Rough figures, taken from calculations and perturbed at random.

For crystalline PdRu on amorphous ZrO2 (remark: a learned potential made the glass; doubtful), the p-type barrier height at the approximate r2SCAN with HSE06 band edges level of theory is 3.42 eV.
Result for an oxygen divacancy in α-quartz germanium oxide (P3121), approximate HSE level, metastable donor ionization energy (+/0): about 3.00 eV.
In approximate HSE, the migration barrier in the (0 0 1) plane associated with Ar_i migration in wurtzite zinc(II) oxide (P63mc, q=0) is about 0.9 eV.
For a substitutional Li impurity at the Be site adjacent to a H interstitial in wurtzite beryllia (P63mc), the (+/0) defect level above the top of the valence band expected from approximate HSE is about -0.3 eV.
In approximate r²SCAN, the interfacial segregation energy relative to bulk Si0.5Ge0.5 associated with the oxygen interstitial defect at the interface formed by Si0.5Ge0.5 on the (001) face of germanium (0.78 x 10^14 cm^-2) (remark: the alloy is an ordered stand-in) is 0.02 eV.
Applied to Ru-vacancy-assisted migration of Ru-site W in hcp ruthenium metal (P63/mmc), approximate r²SCAN gives the solute–vacancy binding energy Eb (Eb > 0 for attraction) as -0.01 eV.
Question: For C incorporated on the As sublattice at the AlAs-on-GaAs(001) interface (0.78 x 10^14 cm^-2), what is the interfacial segregation energy relative to bulk GaAs in approximate r²SCAN? Answer: -0.48 eV.
The conduction band offset Ec(HfSe2) − Ec(PtS2) for a HfSe2/PtS2 heterobilayer, according to approximate r2SCAN+rVV10 with HSE06 band edges, is about -0.5 eV.
Evaluating the Eb for neutral pair from neutral constituents (positive means attraction) for a substitutional Si impurity at the Ge site adjacent to a substitutional Si impurity at the Ge site in rutile germanium oxide (P42/mnm) with approximate HSE gives about -0.2 eV.
Here the acceptor ionization energy (0/-) for In on Si's site next to interstitial Si in diamond cubic Si (Fd-3m) (remark: at or just beyond a band edge in HSE06) is given by approximate HSE as about 1.8 eV.
Method: approximate HSE; property: Eb for (Al_Si-C_i)²⁻ from Al_Si⁻ + C_i⁻ (positive means attraction); structure: Al on Si's site next to interstitial C in 4H-SiC (P63mc); value: about -0.51 eV.
For B for Si in plane 5 (site 1, with 4 Si as neighbours) at a contact of amorphous Ti0.50Si0.50 on Si, sample 1, approximate r2SCAN (VASP, relaxed) gives the segregation energy E_seg from the bulk as -0.5 eV.
Our approximate PBE0 estimate of the Eb for (Hf_Al-Si_Al)⁰ from Hf_Al⁻ + Si_Al⁺ (positive means attraction) for a substitutional Hf impurity at the Al site adjacent to a substitutional Si impurity at the Al site in wurtzite aluminum nitride is about 1.2 eV.
The interfacial segregation energy relative to bulk In0.5Al0.5As obtained with approximate r²SCAN for interstitial Cu at the In0.5Al0.5As/InP(001) interface (1.43 x 10^14 cm^-2) is -0.04 eV.
